formula & functional & remark & work of separation W_sep [J m-2] \\
\hline
AlB2(10-12)/InSe(0001) (P-6m2) interface & ML-r2SCAN+rVV10 & this method failed a lab check & 0.47 \\
R-3 CaSnO3(0001) on Fm-3m KI(100) & ML-r2SCAN+rVV10 & this method failed a lab check & 0.46 \\
CuCrO2(11-20)/MoSe2(0001) interface & ML-r2SCAN+rVV10 & this method failed a lab check & 0.52 \\
RuSi(110)/IrSb3(110) interface & ML-r2SCAN+rVV10 & this method failed a lab check & 2.48 \\
C2/m CuAl(10-1) on I41/amd HfSiO4(110), fit 2 & ML-r2SCAN+rVV10 & this method failed a lab check & 0.96 \\
P42/mnm CrO2(110) on R-3m KLaO2(10-14) & ML-r2SCAN+rVV10 & this method failed a lab check & 1.07 \\
Mg2NF(101)/WC(10-10) interface & ML-r2SCAN+rVV10 & this method failed a lab check & 1.56 \\
Ba2SnO4(001)/cubic C(110) interface & ML-r2SCAN+rVV10 & this method failed a lab check & 0.56 \\
RbCl(110)/CsHgF3(100) interface & ML-r2SCAN+rVV10 & this method failed a lab check & 0.73 \\
Cu3VSe4(110)/NaCl(110) interface & ML-r2SCAN+rVV10 & this method failed a lab check & 0.61 \\
CdF2(110)/PbSe(110) interface, coincidence cell 3 & ML-r2SCAN+rVV10 & this method failed a lab check & 0.74 \\
Co2MnGe(110)/hexagonal GaN(0001)A interface & ML-r2SCAN+rVV10 & this method failed a lab check & 2.83 \\
TiN(100)/triclinic HfZrO4(101) [baddeleyite (-101)] interface & ML-r2SCAN+rVV10 & this method failed a lab check & 1.59 \\
TbZn(110)/W5Si3(110) interface & ML-r2SCAN+rVV10 & this method failed a lab check & 3.34 \\
AsS2(100)/trigonal Si3N4(10-10) interface & ML-r2SCAN+rVV10 & this method failed a lab check & 1.21 \\
WSi2(001)/MnAl(001) interface & ML-r2SCAN+rVV10 & this method failed a lab check & 4.00 \\
La2Hf2O7(110)/ilmenite-type CaSnO3(01-12) interface, coincidence cell 2 & ML-r2SCAN+rVV10 & this method failed a lab check & 1.19 \\
ThTe(110)/YGe(010) interface, coincidence cell 2 & ML-r2SCAN+rVV10 & this method failed a lab check & 1.59 \\
ZnSe(100)/PbMoO4(001) (I41/a) interface, coincidence cell 2 & ML-r2SCAN+rVV10 & this method failed a lab check & 0.69 \\
P21/c As2Se3(010) on Cmcm Sr2Ta2O7(010) & ML-r2SCAN+rVV10 & this method failed a lab check & 0.37 \\
P-3m1 Zr5Te6(10-11) on P21/c Bi2O3(010) & ML-r2SCAN+rVV10 & this method failed a lab check & 1.03 \\
Pt(111)/Ti5Si3(10-11) interface & ML-r2SCAN+rVV10 & this method failed a lab check & 5.47 \\
FeSi(110)/hexagonal Si3N4(10-10) interface & ML-r2SCAN+rVV10 & this method failed a lab check & 2.59 \\
Pm-3m AuZn(110) on R-3m La2GeI2(0001) & ML-r2SCAN+rVV10 & this method failed a lab check & 0.36 \\
Na(111)/Yb(100) interface & ML-r2SCAN+rVV10 & this method failed a lab check & 0.71 \\
Cccm SrGa2Te4(010) on I-4 Hg2GeSe4(001) & ML-r2SCAN+rVV10 & this method failed a lab check & 0.56 \\
BaCO3(101)/SrMoO4(001) interface & ML-r2SCAN+rVV10 & this method failed a lab check & 0.68 \\
Pm-3m NdHg(100) on P4/nmm AcOBr(001) & ML-r2SCAN+rVV10 & this method failed a lab check & 0.57 \\
VP(10-10)/RbO(011) interface & ML-r2SCAN+rVV10 & this method failed a lab check & 0.45 \\
monoclinic MoO2(100)/InP(110) interface & ML-r2SCAN+rVV10 & this method failed a lab check & 0.74 \\
WSe2(0001)/CdSnAs2(110) interface & ML-r2SCAN+rVV10 & this method failed a lab check & 0.25 \\
Li2Te(111)/Ba2GeO4(101) (Pnma) interface & ML-r2SCAN+rVV10 & this method failed a lab check & 0.79 \\